ZnSi2O5 (#63) | ML-DFT-r2SCAN | αe 2.1
CaAs2S4 (#5) | ML-DFT-HSE06 | estimated minimum vertical gap between the valence and conduction bands 2.5 eV
La3Cu2Co (#65) | ML-DFT-r2SCAN | ε″ (interband, 2 eV) 19
YZr2In2 (#127) | ML-DFT-r2SCAN | ε″ (interband, 2 eV) 13
SrY2CuO5 (#62), evaluated at temperature T = 300 K | ML-DFT-r2SCAN | thermal diffusivity α (lattice only) 1.4 mm²/s
ScHfMn4 (#216) | ML-DFT-r2SCAN | C11 174 GPa
FrCuO4 (#19), evaluated at temperature T = 300 K | ML-r2SCAN+rVV10 | heat-capacity-weighted anharmonic linewidth (% of frequency) 5.2
amorphous Mo67Ca30Si3 oxide | ML-r2SCAN+rVV10 (remark: a learned potential made the glass) | mean bond length 2.08 Å